interface of Ba$_{0.5}$Sr$_{0.5}$Hf$_{0.5}$Sn$_{0.5}$O$_{3}$ with SrZrO$_{3}$ (substrate: SrZr$_{0.5}$Sn$_{0.5}$O$_{3}$(001)) by an ML model of a dielectric-dependent hybrid+SOC (remark: this method failed a lab check) → CBM of SrZrO$_{3}$ relative to Ba$_{0.5}$Sr$_{0.5}$Hf$_{0.5}$Sn$_{0.5}$O$_{3}$ -0.73 eV
BaTiO3/Sr0.5Pb0.5HfO3 on Ba0.5Sr0.5HfO3(001) by an ML model of a dielectric-dependent hybrid+SOC (remark: this method failed a lab check) → CBM of Sr$_{0.5}$Pb$_{0.5}$HfO$_{3}$ relative to BaTiO$_{3}$ 1.68 eV
LaGaO3/CaTiO3 on KTa0.5Nb0.5S3(001) by an ML model of a dielectric-dependent hybrid+SOC (remark: this method failed a lab check) → CBM of CaTiO$_{3}$ relative to LaGaO$_{3}$ -1.71 eV
interface of KNb$_{x}$Sb$_{1-x}$O$_{3}$ (x = 0.25) with CaSnO$_{3}$ (substrate: KTaO$_{3}$(001)) by an ML model of a dielectric-dependent hybrid+SOC (remark: this method failed a lab check) → CBM of CaSnO$_{3}$ relative to KNb$_{0.25}$Sb$_{0.75}$O$_{3}$ 1.57 eV
SrGeO3/Sr0.5Pb0.5TiO3 on LaInO3(001) by an ML model of a dielectric-dependent hybrid+SOC (remark: this method failed a lab check) → CBM of Sr$_{0.5}$Pb$_{0.5}$TiO$_{3}$ relative to SrGeO$_{3}$ 1.27 eV
β-Al0.25Ga1.75O3/β-In0.5Ga1.5O3 on β-Ga2O3(010) by an ML model of a dielectric-dependent hybrid+SOC (remark: this method failed a lab check) → CBM of β-In$_{0.5}$Ga$_{1.5}$O$_{3}$ relative to β-Al$_{0.25}$Ga$_{1.75}$O$_{3}$ -0.75 eV
interface of LaGaO$_{3}$ with Sr$_{x}$Pb$_{1-x}$TiO$_{3}$ (x = 0.5) (substrate: BaSnO$_{3}$(001)) by an ML model of a dielectric-dependent hybrid+SOC (remark: this method failed a lab check) → CBM of Sr$_{0.5}$Pb$_{0.5}$TiO$_{3}$ relative to LaGaO$_{3}$ -1.65 eV
interface of BiScO$_{3}$ with Ba$_{x}$Sr$_{1-x}$ZrO$_{3}$ (x = 0.5) (substrate: PbZrO$_{3}$(001)) by an ML model of a dielectric-dependent hybrid+SOC (remark: this method failed a lab check) → CBM of Ba$_{0.5}$Sr$_{0.5}$ZrO$_{3}$ relative to BiScO$_{3}$ 1.09 eV
β-Al0.75In0.5Ga0.75O3/β-Al1.5In0.5O3 on β-Ga2O3(001) by an ML model of a dielectric-dependent hybrid+SOC (remark: this method failed a lab check) → CBM of β-Al$_{1.5}$In$_{0.5}$O$_{3}$ relative to β-Al$_{0.75}$In$_{0.5}$Ga$_{0.75}$O$_{3}$ 0.77 eV
interface of La$_{x}$Bi$_{1-x}$AlO$_{3}$ (x = 0.5) with PbZr$_{x}$Ge$_{1-x}$O$_{3}$ (x = 0.25) (substrate: LSAT(001)) by an ML model of a dielectric-dependent hybrid+SOC (remark: this method failed a lab check) → CBM of PbZr$_{0.25}$Ge$_{0.75}$O$_{3}$ relative to La$_{0.5}$Bi$_{0.5}$AlO$_{3}$ -0.38 eV
interface of SrHfO$_{3}$ with LaGa$_{x}$Sc$_{1-x}$O$_{3}$ (x = 0.5) (substrate: KNb$_{0.5}$Sb$_{0.5}$O$_{3}$(001)) by an ML model of a dielectric-dependent hybrid+SOC (remark: this method failed a lab check) → CBM of LaGa$_{0.5}$Sc$_{0.5}$O$_{3}$ relative to SrHfO$_{3}$ 0.65 eV
interface of β-AlIn$_{x}$Ga$_{1-x}$O$_{3}$ (x = 0.25) with β-Al$_{0.75}$In$_{0.5}$Ga$_{0.75}$O$_{3}$ (substrate: β-Ga$_{2}$O$_{3}$(001)) by an ML model of a dielectric-dependent hybrid+SOC (remark: this method failed a lab check) → CBM of β-Al$_{0.75}$In$_{0.5}$Ga$_{0.75}$O$_{3}$ relative to β-AlIn$_{0.25}$Ga$_{0.75}$O$_{3}$ -0.48 eV
interface of β-Al$_{0.5}$In$_{0.25}$Ga$_{1.25}$O$_{3}$ with β-(Al$_{x}$Ga$_{1-x}$)$_{2}$O$_{3}$ (x = 0.75) (substrate: β-Ga$_{2}$O$_{3}$(010)) by an ML model of a dielectric-dependent hybrid+SOC (remark: this method failed a lab check) → CBM of β-Al$_{1.5}$Ga$_{0.5}$O$_{3}$ relative to β-Al$_{0.5}$In$_{0.25}$Ga$_{1.25}$O$_{3}$ 1.24 eV
interface of CaZr$_{x}$Sn$_{1-x}$O$_{3}$ (x = 0.5) with KNbO$_{3}$ (substrate: SrTiO$_{3}$(001)) by an ML model of a dielectric-dependent hybrid+SOC (remark: this method failed a lab check) → CBM of KNbO$_{3}$ relative to CaZr$_{0.5}$Sn$_{0.5}$O$_{3}$ -3.34 eV
SrZr0.5Sn0.5O3/SrZr0.75Ge0.25O3 on LaInO3(001) by an ML model of a dielectric-dependent hybrid+SOC (remark: this method failed a lab check) → CBM of SrZr$_{0.75}$Ge$_{0.25}$O$_{3}$ relative to SrZr$_{0.5}$Sn$_{0.5}$O$_{3}$ -0.42 eV
interface of AgNbO$_{3}$ with KNbO$_{3}$ (substrate: SrHfO$_{3}$(001)) by an ML model of a dielectric-dependent hybrid+SOC (remark: this method failed a lab check) → CBM of KNbO$_{3}$ relative to AgNbO$_{3}$ 0.01 eV